Rough figures, taken from calculations and perturbed at random.

Checked the approximate HSE06 (Ansatz, unrelaxed) segregation energy from the bulk for P for Si in plane 5 (site 3, with 1 Ge and 3 Si as neighbours) at a contact of amorphous Ti0.50(Si,Ge)0.50 on Si0.5Ge0.5, wide sample 3 and got about -0.8 eV.
Within the approximate HSE06+SOC approximation, the segregation energy from the bulk for B in a void of the film (site 1, with 2 Ti and 4 Si as neighbours) at a contact of amorphous Ti0.50Si0.50 on Si, wide sample 8 takes the value about -0.53 eV.
The predicted segregation energy from the bulk for a-Ti₀.₅₀Si₀.₅₀/Si interface model 14 with B_Si in plane 2 (site 1, 4 Si in the first shell), using approximate r²SCAN (VASP, unrelaxed), is -0.58 eV.
In the approximate r²SCAN (VASP, relaxed, k points: 4) description of a-Ti₀.₅₀Si₀.₅₀/Si interface model 26 with B_Si in plane 5 (site 1, 4 Si in the first shell), the segregation energy from the bulk is about -0.5 eV.
The table lists the approximate r²SCAN (Ansatz, on VASP's structure) segregation energy from the bulk for the P impurity occupying Si site 1 in atomic plane 1 of an amorphous Ti₀.₅₀(Si,Ge)0.50 contact to Si₀.₅Ge₀.₅ (sample 4, neighbouring atoms: 2 Ti, 1 Ge and 3 Si) as about -1.0 eV.
Here the segregation energy from the bulk for Sb substituting for Si in plane 4 (site 6, 4 Si neighbors) at the a-Ti₀.₅₀Si₀.₅₀/Si interface, wide sample 6 is given by approximate HSE06+SOC as about -0.48 eV.
Note that the approximate HSE06 (VASP, unrelaxed, k points: 2) segregation energy from the bulk for B_Si at the a-Co₀.₅₀Si₀.₅₀/Si contact (sample 4, plane 1, site 3, neighbours: 3 Co, 2 Si) is -0.78 eV.
In the case of As for Si in plane 2 (site 3, with 2 Ti, 1 Ge and 3 Si as neighbours) at a contact of amorphous Ti0.62(Si,Ge)0.38 on Si0.5Ge0.5, sample 4, the segregation energy from the bulk from approximate HSE06+SOC is -0.5 eV.
We report the approximate HSE06+SOC segregation energy from the bulk for P for Si in plane 3 (site 1, with 4 Si as neighbours) at a contact of amorphous Ti0.33Si0.67 on Si, sample 4 as about -1.07 eV.
The approximate r²SCAN (Ansatz, on VASP's structure) result for the segregation energy from the bulk of phosphorus substituted for silicon at site 1 (next to 2 Ge and 2 Si) in atomic plane 4 of wide sample 4 of an amorphous Ti₀.₅₀(Si,Ge)0.50 contact on Si₀.₅Ge₀.₅ is -0.71 eV.
If approximate r²SCAN (VASP, relaxed) is used for Sb for Ge in plane 4 (site 5, with 3 Ge and 1 Si as neighbours) at a contact of amorphous Ti0.50(Si,Ge)0.50 on Si0.5Ge0.5, wide sample 6, the resulting segregation energy from the bulk is -0.4 eV.
As for a-Ti₀.₅₀(Si,Ge)0.50/Si₀.₅Ge₀.₅ interface model 6 with Sb_Ge in plane 4 (site 3, first shell of 1 Ge and 3 Si), the segregation energy from the bulk with approximate HSE06 (VASP, unrelaxed, spin: True, spin orbit: False) comes out at about -0.54 eV.
Estimated segregation energy from the bulk for a-Ti₀.₅₀Si₀.₅₀/Si interface model 7 with C_Si in plane 3 (site 3, 4 Si in the first shell) (approximate HSE06+SOC): about -0.2 eV.
Next is a-Co₀.₅₀Si₀.₅₀/Si interface model 3 with Ga_Si in plane 3 (site 1, 4 Si in the first shell), where approximate r²SCAN (Ansatz, unrelaxed, k points: 4) puts the segregation energy from the bulk at -0.2 eV.
The approximate r²SCAN (VASP, relaxed, k points: 6, spin orbit: False) data give the segregation energy from the bulk for As for Si in plane 5 (site 1, with 4 Si as neighbours) at a contact of amorphous Pt0.50Si0.50 on Si, sample 3 as about -0.7 eV.
Density functional theory with approximate r²SCAN (VASP, relaxed) puts the segregation energy from the bulk for Sb_Si at the a-Ti₀.₅₀Si₀.₅₀/Si contact (sample 11, plane 2, site 4, neighbours: 3 Ti, 2 Si) at -1.6 eV.
[approximate r²SCAN (VASP, relaxed)] The segregation energy from the bulk for wide model 7 of the a-Ti₀.₅₀(Si,Ge)0.50/Si₀.₅Ge₀.₅ interface with Se_Ge in plane 3 (site 5, first shell of 2 Ge and 2 Si) is about -1.6 eV.
